Rough figures, taken from calculations and perturbed at random

Within approximate HSE06 hybrid DFT, diffusion of B-site Zn via B vacancies in zinc-blende boron nitride [F-43m] (4- charge state) (remark: The guest and the vacancy have formal charges of one sign, so they may repel, and be kept together only by the definition) is found to have a migration barrier (in all three dimensions) of 3.16 eV.